Output of a DFT surrogate for known or invented materials.

Formula; Space group; Method; Remark; Result
monolayer BiOI/Sn (100); -; ML-r²SCAN+rVV10 with HSE06 band edges; this method failed a lab check; electron injection barrier -0.3 eV
Pd4SnB; P-42m; ML-r2SCAN meta-GGA; -; shear modulus 40 GPa
SrLi2BeP2; P2_1/c, monoclinic; ML-BEEF-vdW; -; predicted band gap 1.1 eV
Cu2MoSe4; Imma, orthorhombic; ML-r2SCAN meta-GGA; -; unscreened plasma frequency 1.5 eV
monolayer SnO/Mo (110); -; ML-r²SCAN+rVV10; -; unrelaxed work of separation W_sep 1.7 J/m²
Rh2ZnAl; Fm-3m, cubic; ML-r2SCAN meta-GGA; -; incompressibility 209 GPa
cubic GaP (111)B covered by monoclinic HfSe3 (101); -; ML-r²SCAN+rVV10 with HSE06 band edges; -; E_v(HfSe3) - E_v(GaP) 0.3 eV
Np4BrNCl2O4; Cmce, orthorhombic; ML-r²SCAN+rVV10; -; shear modulus 35 GPa
a-B2Ge2O7 in contact with monolayer MoS2; -; ML-r²SCAN with hybrid band edges; "a learned potential made the glass; this method failed a lab check"; conduction-edge offset (barrier for electrons) 2.0 eV
ordered ZnSe0.2S0.8(210); I-4, tetragonal; ML-r2SCAN meta-GGA; -; VBM depth below vacuum 6.2 eV
tetragonal InGaP2 (001) [zincblende (100)] deposited on hexagonal MoN (10-10); -; ML-r²SCAN+rVV10; this method failed a lab check; separation work 1.9 J/m²
Nb3Fe3Be2B; P-62m, hexagonal; ML-r2SCAN meta-GGA; -; incompressibility 196 GPa